Output of a DFT surrogate for known or invented materials (not first-principles results).

Q: What does ML-DFT-r2SCAN give for LuFe12B6 (R-3m, no. 166)?
A: The formation energy per atom is -0.19 eV atom⁻¹.